amorphous 39MgO-35SiO2-26SrO (mol%) by ML-r2SCAN meta-GGA (remark: a learned potential made the glass) => energy of formation (E_form) -3.1 eV atom⁻¹
wurtz-stannite copper zinc silicon sulfide, sulfur-site nitrogen, in the growth that favours it most by ML-r²SCAN with HSE06 band edges (remark: further charges may be stable) => ΔHf (EF = E_VBM + Eg/2) 1.7 eV
LiRa3Ti5Nb3O21 (Cmc21) by ML-HSE06 hybrid DFT => estimated VBM–CBM gap 3.8 eV
tetragonal Ga2Pd2Mg (P4/mbm) by ML-r2SCAN meta-GGA => shear modulus G 47 GPa